trigonal VI$_2$BrO (P3m1)
functional: ML-r2SCAN+rVV10
shear modulus G: 9.2 GPa

ScTi7Mn2Pt5 (Fm-3m)
functional: ML-r2SCAN
shear modulus G: 69 GPa

tetragonal Mn$_3$Al$_2$Si$_4$ (I4/mmm)
functional: ML-r2SCAN+rVV10
shear modulus G: 144 GPa

TlMo6N17 (P-3m1)
functional: ML-r2SCAN
shear modulus G: 37.6 GPa